Rough figures, taken from calculations and perturbed at random

Q: What does approximate HSE06 hybrid DFT give for C on the O site adjacent to Si on the Hf site in o-hafnium oxide (Pca21)?
A: The pairing energy (C_O⁺¹ + Si_Hf⁰ -> (C_O–Si_Hf)⁺¹, energy released on pairing) is 2.76 eV.

Q: What does approximate HSE06 hybrid DFT give for Ge at a substitutional site adjacent to N at a substitutional site in diamond cubic silicon (Fd-3m)?
A: The pairing energy (Ge_Si⁰ + N_Si⁻¹ -> (Ge_Si–N_Si)⁻¹, energy released on pairing) is 0.04 eV.